| Compound | Space group | Functional | Resistivity times mean free path along best axis [×10⁻¹⁶ Ω m²] |
|---|---|---|---|
| Pt$_4$RuPd | P4/mmm, No. 123 | ML-r2SCAN | 4.78 |